Rough figures, taken from calculations and perturbed at random

{"formula": "HfZrO4", "sg": "Pc", "case": "nearest-neighbor pair of an O vacancy and substitutional La on the Hf sublattice, an ordered alloy", "xc": "approximate HSE06", "ε(0/-1) referenced to the valence band edge [eV]": 4.57}
{"formula": "h-BN", "case": "O_N-H_i complex", "xc": "approximate HSE06", "binding energy (positive if they attract) (O_N(+1) + H_i(-1) → O_N–H_i(0)) [eV]": 1.84}
{"formula": "zinc-blende CdTe", "case": "Cl on the Te site paired with a Te vacancy in the +1 charge state", "xc": "approximate HSE06", "remark": "The lowest form's or the saddle's largest moves, in the smaller cell and then in HSE06, add up to over 0.8 Å, so HSE06's value is less sure", "activation energy for migration (in all three dimensions) [eV]": 1.63}
{"formula": "zinc-blende ZnSe", "sg": "F-43m", "case": "Al on Zn's site next to a vacancy of Zn", "xc": "approximate HSE06", "remark": "the host may rearrange around Al_Zn–v_Zn(+1)", "transition level above valence band (+1/0) [eV]": 0.17}
{"formula": "crystalline InGaZnO4, with Ga and Zn ordered in rows", "case": "Li at a Zn site beside an Al atom occupying a Zn site", "xc": "approximate HSE06", "binding energy, neutral complex from neutral partners [eV]": 3.09}
{"formula": "α-Al2O3", "case": "complex of Y occupying one Al site and the V_Al defect at nearest-neighbour separation", "xc": "approximate HSE06", "remark": "the host may rearrange around Y_Al–v_Al(+3); Y_Al–v_Al can rearrange into a lower defect; v_Al(+3) can rearrange into a lower defect; the host may rearrange around v_Al(+3); v_Al can rearrange into a lower defect", "binding energy evaluated at the valence band's top [eV]": 0.44}
{"formula": "quartz (SiO2)", "sg": "P3221", "case": "C_Si substitution paired with a Na atom at an interstitial site", "xc": "approximate HSE06", "remark": "the host may rearrange around C_Si–Na_i(-1); C_Si–Na_i can rearrange into a lower defect; the host may rearrange around Na_i(-1)", "binding energy of the -1 complex [eV]": 1.82}
{"formula": "o-HfO2", "sg": "Pca21", "case": "Al on Hf's site next to Ta on Hf's site", "xc": "approximate HSE06", "binding energy in the neutral charge state [eV]": 4.11}
{"formula": "β-Ga2O3", "case": "Fe occupying one Ga site and Sn at a site normally held by Ga side by side", "xc": "approximate HSE06", "binding energy (Fermi level at the conduction band's bottom) [eV]": 0.28}
{"formula": "silicon", "case": "vacancy-assisted O on Si sites (with V_Si), q = 0, unpaired electrons: 2", "xc": "approximate HSE06", "remark": "If the spin changes on the way, to 0 unpaired electrons, the barrier in r2SCAN could be as low as 1.97 eV; If the spin changes on the way, to 0 unpaired electrons, the barrier in HSE06 could be as low as 2.16 eV; In r2SCAN, in the smaller cell, this record's own spin lies at only 1.89 eV at the highest saddle of the path with 0 unpaired electrons", "migration barrier (in all three dimensions) [eV]": 2.67}
{"formula": "monoclinic ZrO2", "case": "substitutional Nb on the Zr site adjacent to an extra O atom between lattice sites", "xc": "approximate HSE06", "binding energy of the complex formed via Nb_Zr(0) + O_i(-2) → Nb_Zr–O_i(-2) [eV]": 0.25}
{"formula": "wurtzite GaN", "case": "As occupying one N site and an extra N atom between lattice sites side by side", "xc": "approximate HSE06", "pair binding energy (As_N(0) + N_i(0) → As_N–N_i(0)) [eV]": -0.28}